amorphous Ge₂₄Si₁₄Sb₂₄Te₁₉Se₁₉ / ML-HSE06 hybrid DFT (remark: a learned potential made the glass) / predicted gap without tail states: 1.44 eV
amorphous (SiO₂)₀.₅₁₆(Ta₂O₅)₀.₁₉₅(TiO₂)₀.₂₂₆(Al₂O₃)₀.₀₆₃ / ML-r2SCAN meta-GGA (remark: a learned potential made the glass) / predicted gap with tail states: 3.35 eV
amorphous Si13Ge11Se76 / ML-HSE06 hybrid DFT (remark: a learned potential made the glass) / predicted gap without tail states: 2.50 eV
amorphous La53Al29Sb18 oxide / ML-r2SCAN meta-GGA (remark: a learned potential made the glass) / predicted gap with tail states: 3.75 eV
amorphous (SiO₂)₀.₇₅₁(Al₂O₃)₀.₁₅₆(MgO)₀.₀₉₂ / ML-HSE06 hybrid DFT (remark: a learned potential made the glass) / predicted gap with tail states: 5.78 eV
amorphous Ge₁₄Si₁₇Sb₃Se₆₆ / ML-HSE06 hybrid DFT (remark: a learned potential made the glass) / predicted gap without tail states: 2.51 eV
a-Si32.8Al5.3O38.4N23.5 / ML-r2SCAN meta-GGA (remark: a learned potential made the glass) / predicted gap with tail states: 3.76 eV
amorphous Ge78La15Al7 oxynitride with 31% N / ML-r2SCAN meta-GGA (remark: a learned potential made the glass) / predicted gap with tail states: 2.82 eV
amorphous As89Al11 oxynitride with 28% N / ML-HSE06 hybrid DFT (remark: a learned potential made the glass) / predicted gap with tail states: 3.38 eV
amorphous Fe67Ta33 oxynitride with 33% N / ML-HSE06 hybrid DFT (remark: a learned potential made the glass) / predicted gap with tail states: 3.13 eV
amorphous Ta47Si47Sc6 oxide / ML-HSE06 hybrid DFT (remark: a learned potential made the glass) / predicted gap with tail states: 5.02 eV
amorphous Al82Y8Si6Sc4 oxide / ML-r2SCAN meta-GGA (remark: a learned potential made the glass) / predicted gap with tail states: 4.25 eV
amorphous Ga₆Ge₃₄Se₆₀ / ML-r²SCAN+D3 (remark: a learned potential made the glass) / predicted gap without tail states: 1.64 eV
amorphous Al64Y28Si8 oxide / ML-HSE06 hybrid DFT (remark: a learned potential made the glass) / predicted gap with tail states: 5.33 eV
amorphous Ta47Si32Al21 oxide / ML-HSE06 hybrid DFT (remark: a learned potential made the glass) / predicted gap with tail states: 4.85 eV
amorphous (Al₂O₃)₀.₉₄(Nb₂O₅)₀.₀₆ / ML-r2SCAN meta-GGA (remark: a learned potential made the glass) / predicted gap with tail states: 3.52 eV